The numbers that follow are not calculations or measurements: all are machine-learned estimates of what the specified method would give. Some random noise has been added.

Note on Cd(0001) on ReB2(10-10) with 1/2 ML of H between them (remark: this method has passed no lab check, and failed one on pairs that react): separation energy per unit area (after relaxation, impurity kept on the side that minimizes the energy) with surrogate r²SCAN+rVV10 is 1.7 J/m².
Q: What is the surrogate HSE06 binding energy (neutral pair from neutral constituents, positive means attraction) for a defect pair of a Cl-on-P substitution and Ru at an interstitial site in GaP? A: about 0.8 eV.
The value we adopt for the surrogate HSE06 E_bind (neutral pair from neutral constituents, positive = bound) of Bi on O's site next to interstitial Zr in cubic Sc2O3 (Ia-3) is about 4.0 eV.
Based on surrogate r2SCAN, the energy of segregation (dopant at the optimal interface site minus dopant in the semiconductor) for an extra W atom between lattice sites in the interfacial region of Bi/Si(111) (remark: an idealized interface) is estimated at -0.39 eV.
